A fitted model's guesses for known or invented materials.

ML-DFT (r2SCAN) run on intermetallic CaZr₂Ir₂ (I4/mmm) finished: average linear thermal expansion coefficient at room temperature = 7.8 ppm/K
ML-r2SCAN+rVV10 run on Ca3GeTe4 (Pmn21) finished: average linear thermal expansion coefficient at room temperature = 16.2 ppm/K
ML-r2SCAN, quasi-harmonic to first order run on SrB₂C₁₆ (Cmmm) finished: α_V/3 at room temperature (r2SCAN) = 2.7 ppm/K
ML-DFT (r2SCAN) run on Al₅Ni₄Ag₂Pd₉Au₂ (P3) finished: average linear thermal expansion coefficient at room temperature = 13.3 ppm/K
ML-r2SCAN, quasi-harmonic to first order run on TaV2C2 (R-3m) finished: α_V/3 at room temperature (r2SCAN) = 5.2 ppm/K
ML-r2SCAN, quasi-harmonic to first order run on TaVP (tantalum vanadium phosphide) (Pnma) finished: α_V/3 at room temperature (r2SCAN) = 7.1 ppm/K
ML-r2SCAN, quasi-harmonic to first order run on intermetallic LaAlGa (P6̄2m) finished: α_V/3 at room temperature (r2SCAN) = 13.8 ppm/K
ML-r2SCAN, quasi-harmonic to first order run on NdAl₂BO₆ (R3) finished: α_V/3 at room temperature (r2SCAN) = 6.6 ppm/K
ML-DFT (r2SCAN) run on B₂Co₂In (P4/mbm) finished: average linear thermal expansion coefficient at room temperature = 10.8 ppm/K
ML-r2SCAN, quasi-harmonic to first order run on Ca₂CoC₄ (calcium cobalt carbide) (Ibam) finished: α_V/3 at room temperature (r2SCAN) = 9.4 ppm/K
ML-DFT (r2SCAN) run on Ba8SrIn4N (I4/m) finished: average linear thermal expansion coefficient at room temperature = 19.0 ppm/K
ML-r2SCAN, quasi-harmonic to first order run on ScZrN (R3m) finished: α_V/3 at room temperature (r2SCAN) = 6.7 ppm/K
ML-DFT (r2SCAN) run on intermetallic TiAg₃ (R3̄) finished: average linear thermal expansion coefficient at room temperature = 16.6 ppm/K
ML-DFT (r2SCAN) run on CsRbSc2Se4 (P-4m2) finished: average linear thermal expansion coefficient at room temperature = 14.6 ppm/K
ML-r2SCAN, quasi-harmonic to first order run on Be₂TiO₄ (beryllium titanium oxide) (Pnnm) finished: α_V/3 at room temperature (r2SCAN) = 8.4 ppm/K
ML-r2SCAN, quasi-harmonic to first order run on Nb6GaSb (Pm-3) finished: α_V/3 at room temperature (r2SCAN) = 7.9 ppm/K
ML-r2SCAN, quasi-harmonic to first order run on Zn6Mn5Ge3N14 (P3) finished: α_V/3 at room temperature (r2SCAN) = 5.2 ppm/K
ML-r2SCAN, quasi-harmonic to first order run on intermetallic HfSnPd₄Pt₆ (P4/mmm) finished: α_V/3 at room temperature (r2SCAN) = 10.2 ppm/K
ML-r2SCAN, quasi-harmonic to first order run on KRu(PO₄)₂ (P1̄) finished: α_V/3 at room temperature (r2SCAN) = 12.4 ppm/K
ML-DFT (r2SCAN) run on YAl₃C₃ (yttrium aluminum carbide) (R3m) finished: average linear thermal expansion coefficient at room temperature = 6.2 ppm/K
ML-r2SCAN, quasi-harmonic to first order run on intermetallic SrRuSn₃ (I4mm) finished: α_V/3 at room temperature (r2SCAN) = 11.9 ppm/K
ML-DFT (r2SCAN) run on intermetallic Y₃Mg₃Co (Fd3̄m) finished: average linear thermal expansion coefficient at room temperature = 13.7 ppm/K
ML-r2SCAN, quasi-harmonic to first order run on intermetallic Pt₆Zn₂₃Bi (Fm3̄m) finished: α_V/3 at room temperature (r2SCAN) = 15.8 ppm/K
ML-r2SCAN, quasi-harmonic to first order run on ZnHfN (Pmm2) finished: α_V/3 at room temperature (r2SCAN) = 9.2 ppm/K
ML-DFT (r2SCAN) run on Nb5H6 (Cmmm) finished: average linear thermal expansion coefficient at room temperature = 7.6 ppm/K
ML-r2SCAN, quasi-harmonic to first order run on BaZrTi₃N₇ (barium zirconium titanium nitride) (P6/mmm) finished: α_V/3 at room temperature (r2SCAN) = 8.6 ppm/K
ML-r2SCAN, quasi-harmonic to first order run on intermetallic Mn₈Ir (I4/mmm) finished: α_V/3 at room temperature (r2SCAN) = 14.0 ppm/K
ML-DFT (r2SCAN) run on Co₂Ni₅TeP₈O₃₂ (I4₁/amd) finished: average linear thermal expansion coefficient at room temperature = 6.1 ppm/K
ML-r2SCAN, quasi-harmonic to first order run on LaB₂C₁₆ (Cmmm) finished: α_V/3 at room temperature (r2SCAN) = 3.2 ppm/K
ML-DFT (r2SCAN) run on Ba₃Ca₉Ga₂N₁₀ (barium calcium gallium nitride) (Pbam) finished: average linear thermal expansion coefficient at room temperature = 11.6 ppm/K
ML-DFT (r2SCAN) run on MoMnGaC (molybdenum manganese gallium carbide) (P6̄m2) finished: average linear thermal expansion coefficient at room temperature = 9.3 ppm/K
ML-r2SCAN+rVV10, quasi-harmonic to first order run on Pb₁₆BiAs₁₅ (lead bismuth arsenide) (I4̄3m) finished: α_V/3 at room temperature (r2SCAN) = 8.7 ppm/K